ML estimates.

Cd0.375Mg0.625S0.0625Te0.9375/Hg0.4375Cd0.5625Te on CdTe(001); ML-HSE06+SOC (remark: this method failed a lab check); band offset VBM(Cd₀.₃₇₅Mg₀.₆₂₅S₀.₀₆₂₅Te₀.₉₃₇₅) − VBM(Hg₀.₄₃₇₅Cd₀.₅₆₂₅Te): -0.6 eV
interface of Cd₀.₉₃₇₅Mg₀.₀₆₂₅Se₀.₂₅Te₀.₇₅ with CdMgTe (Cd content 50%) grown on Zn₀.₁₂₅Cd₀.₈₇₅Te(001); ML-HSE06+SOC (remark: this method failed a lab check); band offset VBM(Cd₀.₉₃₇₅Mg₀.₀₆₂₅Se₀.₂₅Te₀.₇₅) − VBM(Cd₀.₅Mg₀.₅Te): 0.2 eV
interface of InAlP (In content 6.25%) with GaP grown on GaAs(110); ML-HSE06+SOC (remark: this method failed a lab check); band offset VBM(In₀.₀₆₂₅Al₀.₉₃₇₅P) − VBM(GaP): -0.6 eV
interface of GaAsP (P content 6.25%) with AlP grown on Ge(110); ML-HSE06+SOC (remark: this method failed a lab check); band offset VBM(GaAs₀.₉₃₇₅P₀.₀₆₂₅) − VBM(AlP): 0.9 eV
interface of ZnMgSe (Zn content 81.25%) with In₀.₃₁₂₅Al₀.₆₈₇₅P₀.₅₆₂₅Sb₀.₄₃₇₅ grown on InP(110); ML-HSE06+SOC (remark: this method failed a lab check); band offset VBM(Zn₀.₈₁₂₅Mg₀.₁₈₇₅Se) − VBM(In₀.₃₁₂₅Al₀.₆₈₇₅P₀.₅₆₂₅Sb₀.₄₃₇₅): -1.1 eV
interface of Al₀.₃₁₂₅Ga₀.₆₈₇₅As₀.₉₃₇₅Sb₀.₀₆₂₅ with Al₀.₉₃₇₅Ga₀.₀₆₂₅As₀.₆₂₅Sb₀.₃₇₅ grown on GaAs(110); ML-HSE06+SOC (remark: this method failed a lab check); band offset VBM(Al₀.₃₁₂₅Ga₀.₆₈₇₅As₀.₉₃₇₅Sb₀.₀₆₂₅) − VBM(Al₀.₉₃₇₅Ga₀.₀₆₂₅As₀.₆₂₅Sb₀.₃₇₅): -0.2 eV
Si0.125Ge0.875/Si0.3125Ge0.6875 on Si(110); ML-HSE06+SOC (remark: this method failed a lab check); band offset VBM(Si₀.₁₂₅Ge₀.₈₇₅) − VBM(Si₀.₃₁₂₅Ge₀.₆₈₇₅): 0.2 eV
interface of AlGaAs (Al content 50%) with InGaP (In content 25%) grown on InP(110); ML-HSE06+SOC (remark: this method failed a lab check); band offset VBM(Al₀.₅Ga₀.₅As) − VBM(In₀.₂₅Ga₀.₇₅P): 0.1 eV
interface of AlGaAs (Al content 12.5%) with ZnSSe (Se content 75%) grown on GaAs(001); ML-HSE06+SOC (remark: this method failed a lab check); band offset VBM(Al₀.₁₂₅Ga₀.₈₇₅As) − VBM(ZnS₀.₂₅Se₀.₇₅): 0.9 eV
interface of AlGaP (Al content 93.75%) with InGaP (In content 56.25%) grown on GaAs(001); ML-HSE06+SOC (remark: this method failed a lab check); band offset VBM(Al₀.₉₃₇₅Ga₀.₀₆₂₅P) − VBM(In₀.₅₆₂₅Ga₀.₄₃₇₅P): -0.4 eV
In0.6875Ga0.3125Sb/In0.3125Al0.125Ga0.5625As0.5Sb0.5 on In0.25Ga0.75Sb(001); ML-HSE06+SOC (remark: this method failed a lab check); band offset VBM(In₀.₆₈₇₅Ga₀.₃₁₂₅Sb) − VBM(In₀.₃₁₂₅Al₀.₁₂₅Ga₀.₅₆₂₅As₀.₅Sb₀.₅): 0.3 eV
In0.25Ga0.75As0.3125P0.6875/In0.1875Al0.8125P on GaP(001); ML-HSE06+SOC (remark: this method failed a lab check); band offset VBM(In₀.₂₅Ga₀.₇₅As₀.₃₁₂₅P₀.₆₈₇₅) − VBM(In₀.₁₈₇₅Al₀.₈₁₂₅P): 0.7 eV
ZnS0.125Se0.875/MgS0.9375Se0.0625 on Ge(001); ML-HSE06+SOC (remark: this method failed a lab check); band offset VBM(ZnS₀.₁₂₅Se₀.₈₇₅) − VBM(MgS₀.₉₃₇₅Se₀.₀₆₂₅): 1.5 eV
interface of InAlN (In content 18.75%) with AlGaN (Al content 87.5%) grown on GaN(0001); ML-HSE06+SOC (remark: this method failed a lab check); band offset VBM(In₀.₁₈₇₅Al₀.₈₁₂₅N) − VBM(Al₀.₈₇₅Ga₀.₁₂₅N): 0.2 eV
interface of HgCdS (Hg content 62.5%) with InAlAs (In content 62.5%) grown on In₀.₅Al₀.₅As(001); ML-HSE06+SOC (remark: this method failed a lab check); band offset VBM(Hg₀.₆₂₅Cd₀.₃₇₅S) − VBM(In₀.₆₂₅Al₀.₃₇₅As): -0.6 eV
interface of Cd₀.₀₆₂₅Mg₀.₉₃₇₅S₀.₅₆₂₅Se₀.₁₂₅Te₀.₃₁₂₅ with Al₀.₈₁₂₅Ga₀.₁₈₇₅As₀.₃₇₅P₀.₆₂₅ grown on In₀.₅Ga₀.₅As(001); ML-HSE06+SOC (remark: this method failed a lab check); band offset VBM(Cd₀.₀₆₂₅Mg₀.₉₃₇₅S₀.₅₆₂₅Se₀.₁₂₅Te₀.₃₁₂₅) − VBM(Al₀.₈₁₂₅Ga₀.₁₈₇₅As₀.₃₇₅P₀.₆₂₅): -0.7 eV
interface of In₀.₄₃₇₅Ga₀.₅₆₂₅As₀.₅₆₂₅P₀.₄₃₇₅ with AlAs grown on InAs(001); ML-HSE06+SOC (remark: this method failed a lab check); band offset VBM(In₀.₄₃₇₅Ga₀.₅₆₂₅As₀.₅₆₂₅P₀.₄₃₇₅) − VBM(AlAs): 0.3 eV
Zn0.5Cd0.5Se/In0.75Al0.25As0.0625P0.9375 on InP(001); ML-HSE06+SOC (remark: this method failed a lab check); band offset VBM(Zn₀.₅Cd₀.₅Se) − VBM(In₀.₇₅Al₀.₂₅As₀.₀₆₂₅P₀.₉₃₇₅): -0.4 eV
interface of AlGaSb (Al content 43.75%) with In₀.₁₂₅Al₀.₈₇₅As₀.₃₇₅Sb₀.₆₂₅ grown on GaSb(110); ML-HSE06+SOC (remark: this method failed a lab check); band offset VBM(Al₀.₄₃₇₅Ga₀.₅₆₂₅Sb) − VBM(In₀.₁₂₅Al₀.₈₇₅As₀.₃₇₅Sb₀.₆₂₅): 0.4 eV
interface of GaAsP (P content 50%) with ZnSSe (Se content 56.25%) grown on AlP(001); ML-HSE06+SOC (remark: this method failed a lab check); band offset VBM(GaAs₀.₅P₀.₅) − VBM(ZnS₀.₄₃₇₅Se₀.₅₆₂₅): 0.9 eV
interface of AlAs with Al₀.₆₂₅Ga₀.₃₇₅As₀.₉₃₇₅P₀.₀₆₂₅ grown on GaAs(001); ML-HSE06+SOC (remark: this method failed a lab check); band offset VBM(AlAs) − VBM(Al₀.₆₂₅Ga₀.₃₇₅As₀.₉₃₇₅P₀.₀₆₂₅): -0.2 eV
interface of Si with SiGe (Ge content 40.625%) grown on Ge₀.₉₃₇₅Sn₀.₀₆₂₅(001); ML-HSE06+SOC (remark: this method failed a lab check); band offset VBM(Si) − VBM(Si₀.₅₉₃₇₅Ge₀.₄₀₆₂₅): -0.2 eV
AlAs0.25Sb0.75/In0.1875Ga0.8125Sb on In0.875Al0.125As(001); ML-HSE06+SOC (remark: this method failed a lab check); band offset VBM(AlAs₀.₂₅Sb₀.₇₅) − VBM(In₀.₁₈₇₅Ga₀.₈₁₂₅Sb): -0.7 eV
interface of Si₀.₈₄₃₇₅Ge₀.₀₆₂₅Sn₀.₀₉₃₇₅ with SiGe (Ge content 65.625%) grown on Ge(110); ML-HSE06+SOC (remark: this method failed a lab check); band offset VBM(Si₀.₈₄₃₇₅Ge₀.₀₆₂₅Sn₀.₀₉₃₇₅) − VBM(Si₀.₃₄₃₇₅Ge₀.₆₅₆₂₅): -0.2 eV
interface of ZnMgS (Zn content 12.5%) with Al₀.₈₇₅Ga₀.₁₂₅P₀.₈₇₅Sb₀.₁₂₅ grown on Al₀.₁₂₅Ga₀.₈₇₅P(110); ML-HSE06+SOC (remark: this method failed a lab check); band offset VBM(Zn₀.₁₂₅Mg₀.₈₇₅S) − VBM(Al₀.₈₇₅Ga₀.₁₂₅P₀.₈₇₅Sb₀.₁₂₅): -2.1 eV
interface of In₀.₃₇₅Ga₀.₆₂₅As₀.₈₁₂₅Sb₀.₁₈₇₅ with GaAs grown on GaP(001); ML-HSE06+SOC (remark: this method failed a lab check); band offset VBM(In₀.₃₇₅Ga₀.₆₂₅As₀.₈₁₂₅Sb₀.₁₈₇₅) − VBM(GaAs): 0.5 eV
interface of GaP with In₀.₂₅Ga₀.₇₅As₀.₉₃₇₅Sb₀.₀₆₂₅ grown on GaAs(110); ML-HSE06+SOC (remark: this method failed a lab check); band offset VBM(GaP) − VBM(In₀.₂₅Ga₀.₇₅As₀.₉₃₇₅Sb₀.₀₆₂₅): -0.6 eV
interface of SiGe (Ge content 84.375%) with HgZnS (Hg content 43.75%) grown on Si₀.₃₇₅Ge₀.₆₂₅(001); ML-HSE06+SOC (remark: this method failed a lab check); band offset VBM(Si₀.₁₅₆₂₅Ge₀.₈₄₃₇₅) − VBM(Hg₀.₄₃₇₅Zn₀.₅₆₂₅S): 1.4 eV
In0.3125Ga0.6875As0.5625P0.4375/In0.25Al0.75As on In0.125Al0.875As(001); ML-HSE06+SOC (remark: this method failed a lab check); band offset VBM(In₀.₃₁₂₅Ga₀.₆₈₇₅As₀.₅₆₂₅P₀.₄₃₇₅) − VBM(In₀.₂₅Al₀.₇₅As): 0.2 eV
Al0.8125Ga0.1875As0.9375P0.0625/AlAs0.4375P0.5625 on GaAs(001); ML-HSE06+SOC (remark: this method failed a lab check); band offset VBM(Al₀.₈₁₂₅Ga₀.₁₈₇₅As₀.₉₃₇₅P₀.₀₆₂₅) − VBM(AlAs₀.₄₃₇₅P₀.₅₆₂₅): 0.3 eV
interface of In₀.₆₈₇₅Ga₀.₃₁₂₅As₀.₅₆₂₅P₀.₄₃₇₅ with GaAsP (P content 68.75%) grown on GaAs(001); ML-HSE06+SOC (remark: this method failed a lab check); band offset VBM(In₀.₆₈₇₅Ga₀.₃₁₂₅As₀.₅₆₂₅P₀.₄₃₇₅) − VBM(GaAs₀.₃₁₂₅P₀.₆₈₇₅): 0.2 eV
In0.5Ga0.5As/In0.375Al0.125Ga0.5As0.5625P0.4375 on In0.25Ga0.75As(001); ML-HSE06+SOC (remark: this method failed a lab check); band offset VBM(In₀.₅Ga₀.₅As) − VBM(In₀.₃₇₅Al₀.₁₂₅Ga₀.₅As₀.₅₆₂₅P₀.₄₃₇₅): 0.3 eV